Machine-learning estimates, not calculations

ML-estimated r²SCAN+rVV10 run on C2/c Cu6Sn5(001) on P4/mmm K2PtCl4(201) (remark: this method failed a lab check: work of separation) finished: work of separation = 0.39 J m⁻²
ML-estimated r²SCAN+rVV10 run on CrB-type NiB(010) deposited on monoclinic LuTaO₄(010) (remark: this method failed a lab check: work of separation) finished: work of separation = 0.52 J m⁻²
ML-estimated r²SCAN+rVV10 run on Ir(001)/YVO₄(110) (zircon type) stack (remark: this method failed a lab check: a work of adhesion's change between two substrates) finished: work of separation = 1.31 J m⁻²
ML-estimated r²SCAN+rVV10 run on tetragonal Bi₂O₂Te(101) deposited on orthorhombic SrZnO₂(001) finished: work of separation = 0.7 J m⁻²